| compound | symmetry | system | functional | remark | transition level ε(-/0) measured from the VBM [eV] |
|---|---|---|---|---|---|
| InAl₂As₃ | Cc, monoclinic | Sn incorporated on the As sublattice (SnAs) | ML-HSE06 | further charges may be stable | 0.7 |
| cadmium germanium arsenide | I4̄2d, tetragonal | Al incorporated on the Ge sublattice (AlGe) | ML-HSE06 | further charges may be stable | 0.0 |
| Cd₁₁Ga₁₄O₃₂ | C2, monoclinic | interstitial O (Oᵢ) | ML-r²SCAN with HSE06 band edges | further charges may be stable | 2.2 |
| Bi₄CoS₇ | C2/m, monoclinic | Mg incorporated on the S sublattice (MgS) | ML-HSE06 | further charges may be stable | 1.3 |
| aluminum titanate | Cmcm, orthorhombic | Mg incorporated on the Al sublattice (MgAl) | ML-r²SCAN with HSE06 band edges | further charges may be stable | 1.1 |
| CaZrSi₃O₉ | P6̄c2, hexagonal | Al incorporated on the Si sublattice (AlSi) | ML-r²SCAN with HSE06 band edges | further charges may be stable | 1.6 |
| magnesium phosphide | Ia3̄, cubic | As incorporated on the P sublattice (AsP) | ML-DD-RSH-CAM | further charges may be stable | 2.9 |
| Mg₄Se₃S | Pmn2₁, orthorhombic | As incorporated on the S sublattice (AsS) | ML-r²SCAN+rVV10 with HSE06 band edges | further charges may be stable | 1.7 |
| InAsSe₄ | I4̄, tetragonal | Cl incorporated on the As sublattice (ClAs) | ML-DD-RSH-CAM | further charges may be stable | 1.6 |
| HfS2 | R-3m | Al on Hf's site | ML-r²SCAN+rVV10 with HSE06 band edges | further charges may be stable | 0.2 |
| CsSThN | Pnma, orthorhombic | interstitial H atom (Hᵢ) | ML-HSE06 | further charges may be stable | 2.4 |
| ScGa₂Sb₃ | Cc, monoclinic | interstitial Sb (Sbᵢ) | ML-HSE06 | further charges may be stable | 0.5 |
| Ho₃ScO₆ | Cmc2₁, orthorhombic | interstitial Ho (Hoᵢ) | ML-r²SCAN with HSE06 band edges | further charges may be stable; 4f levels left out | 5.2 |
| BaBiSbO₆ | P3̄1c, trigonal | Pb incorporated on the Bi sublattice (PbBi) | ML-r²SCAN with HSE06 band edges | further charges may be stable | 1.7 |
| AgZn₂GaSe₄ | I4̄2m, tetragonal | N incorporated on the Se sublattice (NSe) | ML-DD-RSH-CAM | further charges may be stable | 0.4 |
| ZnLa₂O₄ | Imma, orthorhombic | Li incorporated on the Zn sublattice (LiZn) | ML-r²SCAN with HSE06 band edges | further charges may be stable | 0.6 |